Machine-learning estimates, not calculations

Calculations on the chlorine–germanium complex (Cl_O–Ge_Al) in corundum (Al2O3) with estimated HSE06 hybrid DFT (remark: shallow levels aren't counted) yield a (0/2+) transition level above the valence band of 4.91 eV.